Machine-learning estimates for known or invented materials (not calculations)

When LaPtAlO6 (P312) is calculated with ML-r2SCAN, the mean linear thermal expansion at 300 K is 5 ppm/K.

We ran ML-r²SCAN, quasi-harmonic to first order on the strontium vanadium oxide SrV4O7 (C2/c, monoclinic) and found that its mean linear thermal expansion at 300 K by r2SCAN is 6 10⁻⁶/K.